{"formula": "amorphous Y62Ge7Se31 (at.%)", "xc": "ML-r2SCAN+rVV10", "remark": "a learned potential made the glass", "density [g/cm^3]": 4.99}
{"formula": "amorphous As4Sb28Se6S62 (at.%)", "xc": "ML-r2SCAN+rVV10", "remark": "a learned potential made the glass", "density [g/cm^3]": 3.78}
{"formula": "amorphous SiO2–ZnO–B2O3 (71.4 mol% SiO2, 20.5 mol% ZnO, 8.1 mol% B2O3)", "xc": "ML-r2SCAN+rVV10", "remark": "a learned potential made the glass", "density [g/cm^3]": 2.58}
{"formula": "amorphous SiO2-HfO2-SnO2 (molar ratio 64:30:6)", "xc": "ML-r2SCAN+rVV10", "remark": "a learned potential made the glass", "density [g/cm^3]": 4.31}
{"formula": "amorphous Fe59Y21Co20 (at.%)", "xc": "ML-r²SCAN", "remark": "a learned potential made the glass", "density [g/cm^3]": 6.68}
{"formula": "amorphous Al2O3–TiO2–HfO2 (73.9 mol% Al2O3, 17.4 mol% TiO2, 8.7 mol% HfO2)", "xc": "ML-r2SCAN+rVV10", "remark": "a learned potential made the glass", "density [g/cm^3]": 3.71}
{"formula": "amorphous La2O3–SiO2 (39.9 mol% La2O3, 60.1 mol% SiO2)", "xc": "ML-r2SCAN+rVV10", "remark": "a learned potential made the glass", "density [g/cm^3]": 4.95}
{"formula": "amorphous Si55Zn40Ti5 oxide", "xc": "ML-r2SCAN+rVV10", "remark": "a learned potential made the glass", "density [g/cm^3]": 3.31}